# Output of a DFT surrogate for known or invented materials (not first-principles results)

[ML-r²SCAN with HSE06's shift] SiAlBON glass (24 at.% Si, 11.8 at.% Al, 4.9 at.% B, 31.4 at.% O and 27.8 at.% N) (remark: a learned potential made the glass; this method failed a lab check): refractive index at 633 nm = 1.78
[ML-r²SCAN with HSE06's shift] aluminum hafnium titanium oxide glass (Al0.51Hf0.29Ti0.2O1.745) (remark: a learned potential made the glass; this method failed a lab check): refractive index at 633 nm = 1.97
[ML-r²SCAN with HSE06's shift] Sn-Ge-O glass (cation ratio Sn:Ge = 61:39) (remark: a learned potential made the glass; this method failed a lab check): refractive index at 633 nm = 1.95
[ML-r²SCAN with HSE06's shift] Ti-Si-Ge-O glass (cation ratio Ti:Si:Ge = 46:40:14) (remark: a learned potential made the glass; this method failed a lab check): refractive index at 633 nm = 1.83